Surrogate-model predictions

At the ML-predicted r2SCAN+rVV10 level, CaF2-type NiSi2(110) with a tetragonal Mo2N(100) overlayer shows a work of separation of 2.93 J/m².
At the ML-predicted r2SCAN+rVV10 level, Pmmn CuTe(001) on Cmc21 MoP2(010) shows a work of separation of 0.34 J/m².
At the ML-predicted r2SCAN+rVV10 level, tetragonal Cu2HgGeS4(001) with a B1 LiF(100) overlayer shows a work of separation of 0.28 J/m².
At the ML-predicted r2SCAN+rVV10 level, hexagonal Ti(0001) with a L12 TmIn3(110) overlayer shows a work of separation of 2.92 J/m².
At the ML-predicted r2SCAN+rVV10 level, cubic Sr3SnO(100) with a pyrochlore Bi2Ir2O7(111) overlayer shows a work of separation of 2.88 J/m².
According to ML-predicted r2SCAN+rVV10, Pm-3m SrHg(110) on Fm-3m Al(110) has a work of separation of 1.74 J/m².
At the ML-predicted r2SCAN+rVV10 level, palmierite-type Ba3V2O8(0001) with a hexagonal Cr2AlC(0001) overlayer (remark: this method failed a lab check: work of separation) shows a work of separation of 0.53 J/m².
According to ML-predicted r2SCAN+rVV10, a Pb(111)/NbSi2(0001) (C40 type) stack (remark: this method has passed no lab check, and failed one on pairs that react) has a work of separation of 1.6 J/m².
According to ML-predicted r2SCAN+rVV10, rhombohedral MoB2(10-14) with an orthorhombic ZrGe2(010) overlayer has a work of separation of 2.9 J/m².
According to ML-predicted r2SCAN+rVV10, R-3m Ca2AsI(10-14) on Fm-3m NaCl(100) has a work of separation of 0.33 J/m².
At the ML-predicted r2SCAN+rVV10 level, tetragonal Fe2B(001) with a MgCu2-type HfMo2(110) overlayer shows a work of separation of 4.74 J/m².
According to ML-predicted r2SCAN+rVV10, a Ca(111)/SrF2(110) (fluorite type) stack (remark: this method failed a lab check: a work of adhesion's change between two substrates) has a work of separation of 0.57 J/m².
According to ML-predicted r2SCAN+rVV10, Im-3m Mo(100) on Fm-3m NiSi2(110) has a work of separation of 4.29 J/m².
According to ML-predicted r2SCAN+rVV10, cubic CsF(100) with a hexagonal BaAg5(10-10) overlayer (remark: this method failed a lab check: work of separation) has a work of separation of 0.41 J/m².
At the ML-predicted r2SCAN+rVV10 level, Fd-3m YNi2(110) on Pbam Ti9Se2(010) shows a work of separation of 3.06 J/m².
According to ML-predicted r2SCAN+rVV10, a Rh(111)/Si-ended V3Si(111) (A15 type) stack (remark: this method has passed no lab check, and failed one on pairs that react) has a work of separation of 5.05 J/m².
At the ML-predicted r2SCAN+rVV10 level, cubic AlP(110) with a cubic ZnSe(100) overlayer shows a work of separation of 1.01 J/m².
According to ML-predicted r2SCAN+rVV10, orthorhombic HfSi2(001) with a cubic TmMg(110) overlayer has a work of separation of 2.72 J/m².
At the ML-predicted r2SCAN+rVV10 level, orthorhombic Ba3P4(110) with a hexagonal AlB2(10-12) overlayer (remark: this method failed a lab check: work of separation) shows a work of separation of 1.32 J/m².
According to ML-predicted r2SCAN+rVV10, orthorhombic perovskite GdGaO3(001) with an orthorhombic CoGe2(201) overlayer (remark: this method failed a lab check: work of separation) has a work of separation of 1.15 J/m².
At the ML-predicted r2SCAN+rVV10 level, Cmmm Ta5B6(010) on R-3m RbLaSe2(10-14) (remark: this method failed a lab check: work of separation) shows a work of separation of 1.13 J/m².
According to ML-predicted r2SCAN+rVV10, orthorhombic SrCaGe(101) with an anti-ThCr2Si2-type La2BiO2(101) overlayer (remark: this method failed a lab check: work of separation) has a work of separation of 1.35 J/m².
According to ML-predicted r2SCAN+rVV10, Ce(001) on Li3PO4(010) (lithiophosphate structure) (remark: this method failed a lab check: a work of adhesion's change between two substrates) has a work of separation of 0.71 J/m².
At the ML-predicted r2SCAN+rVV10 level, orthorhombic TlAgTe(100) with a hexagonal close-packed Os(0001) overlayer (remark: this method failed a lab check: work of separation) shows a work of separation of 1.59 J/m².
According to ML-predicted r2SCAN+rVV10, monoclinic PbTi3O7(101) with a ferroelectric orthorhombic HfO2(100) overlayer has a work of separation of 1.23 J/m².
According to ML-predicted r2SCAN+rVV10, trigonal Ag2F(10-10) with a tetragonal Ta2B(001) overlayer has a work of separation of 3.37 J/m².
At the ML-predicted r2SCAN+rVV10 level, Fm-3m Co2MnSi(111) on P-3m1 CaMg2As2(0001) (remark: this method failed a lab check: work of separation) shows a work of separation of 1.89 J/m².
At the ML-predicted r2SCAN+rVV10 level, hexagonal Cd(10-10) with a face-centered cubic Rh(111) overlayer shows a work of separation of 2.94 J/m².
At the ML-predicted r2SCAN+rVV10 level, P4/nmm TaMoN(001) on Pm-3m LaSn3(100) shows a work of separation of 1.44 J/m².
At the ML-predicted r2SCAN+rVV10 level, tetragonal Ni2B(101) with a TiSi2(111) [Fddd] overlayer shows a work of separation of 4.15 J/m².
At the ML-predicted r2SCAN+rVV10 level, a Cd(0001)/VN(001) (rock salt type) stack (remark: this method has passed no lab check, and failed one on pairs that react) shows a work of separation of 0.91 J/m².
According to ML-predicted r2SCAN+rVV10, fcc Cu(111) with a B1 HoS(100) overlayer has a work of separation of 1.73 J/m².